# Properties predicted by machine learning

Formula, Symmetry, Functional, Average interband dielectric loss factor ε″ over the 800–2500 nm band
BaRh2Ga2, C2/m, ML-r2SCAN meta-GGA, 34.6
AsIrMnRu, #216, ML-r2SCAN meta-GGA, 23.5
AgCu3Ge4Sr2, #115, ML-r2SCAN meta-GGA, 29.7
Al5BaCuNi2Si, #63, ML-r2SCAN meta-GGA, 33.3